* Na2La2Ag(BO3)3 in Ima2, (011) surface: ML-r²SCAN surface energy per unit area 0.82 J/m²
* V17Ti15N32 in P1: ML-r²SCAN bulk modulus 280 GPa